Formula  Space group  Case  Functional  Remark  Charge-state transition level (0/1-) referenced to the VBM [eV]
sodium gallium fluoride Na3GaF6  Pna21, No. 33  O incorporated on the F sublattice  ML-HSE06  further charges may be stable  4.30
K2NaO8P2Y  C2, No. 5  Zr incorporated on the Y sublattice  ML-HSE06  further charges may be stable  6.61
LaYO3  Pnma  N on O's site  ML-HSE06  further charges may be stable  2.26
rubidium gallium chromium oxide RbGaCr2O8  C2/m, No. 12  H in an interstitial position  ML-HSE06  further charges may be stable  3.62
strontium zinc selenide SrZnSe2  I-42d, No. 122  Se antisite on the Zn site  ML-r2SCAN+rVV10 with HSE06 band edges  further charges may be stable  1.42
AgO2P  I-42d, No. 122  C incorporated on the O sublattice  ML-r2SCAN with HSE06 band edges  further charges may be stable  1.40
Li4Ce3YSe8  R-3m  Zn on Li's site  ML-r2SCAN+rVV10 with HSE06 band edges  further charges may be stable  2.12
Ba2C2F3O6Y  Pbcn, No. 60  K incorporated on the Ba sublattice  ML-r2SCAN with HSE06 band edges  further charges may be stable  1.68
tin sulfide SnS2  P-3m1, No. 164  Pt incorporated on the Sn sublattice  ML-HSE06  further charges may be stable  2.14
ErO4P  I41/amd, No. 141  B incorporated on the O sublattice  ML-HSE06  further charges may be stable; 4f levels left out  4.19
calcium titanium oxide Ca2TiO4  Pnma, No. 62  Nb incorporated on the Ti sublattice  ML-HSE06  further charges may be stable  5.71
strontium magnesium bismuth antimonide Sr2MgBiSb  Cmc21, No. 36  W incorporated on the Mg sublattice  ML-HSE06  further charges may be stable  1.00
Nd2Ti2O7  P21  Nd vacancy  ML-r2SCAN with HSE06 band edges  further charges may be stable; 4f levels left out  1.28
aluminum phosphide AlP  F-43m, No. 216  Si incorporated on the P sublattice  ML-HSE06  further charges may be stable  0.80
aluminum tin sulfide Al4SnS7  Pc, No. 7  S antisite on the Al site  ML-HSE06  further charges may be stable  1.35
lead thorium hafnium sulfide Pb2ThHfS6  P21/c, No. 14  Th antisite on the Pb site  ML-DD-RSH-CAM  further charges may be stable  2.58
Sr2Sn intermetallic  Pnma, No. 62  B incorporated on the Sn sublattice  ML-r2SCAN with HSE06 band edges  further charges may be stable  0.45
Al2InTeSe4  I-4  Al vacancy  ML-DD-RSH-CAM  further charges may be stable  0.83
GaZr2MoN5  P1  Mo vacancy  ML-r2SCAN with HSE06 band edges  further charges may be stable  0.57
FO5SeSrTa  Pbca, No. 61  F self-interstitial  ML-r2SCAN with HSE06 band edges  further charges may be stable  2.08
potassium sodium rhodium hydride KNa2RhH6  C2/c, No. 15  Rh antisite on the Na site  ML-HSE06  further charges may be stable  3.16
ordered AgAlTe1.5S0.5  C2, No. 5  Ag-site vacancy  ML-r2SCAN+rVV10 with HSE06 band edges  further charges may be stable  0.08
F2H4NRb  Pnma, No. 62  F self-interstitial  ML-r2SCAN with HSE06 band edges  further charges may be stable  3.01
B2C2Mg  Cmce, No. 64  Be incorporated on the B sublattice  ML-r2SCAN with HSE06 band edges  further charges may be stable  0.26